crystal	method	remark	result
GaAs/ZnSe0.8125Te0.1875 on GaAs(001)	ML-HSE06 + spin-orbit coupling	this method failed a lab check	conduction-band offset (ZnSe<sub>0.8125</sub>Te<sub>0.1875</sub> minus GaAs) 0.15 eV
Mg0.1875Zn0.8125O/Mg0.375Zn0.625O on GaN(0001)	ML-HSE06 + spin-orbit coupling	this method failed a lab check	conduction-band offset (Mg<sub>0.375</sub>Zn<sub>0.625</sub>O minus Mg<sub>0.1875</sub>Zn<sub>0.8125</sub>O) 0.26 eV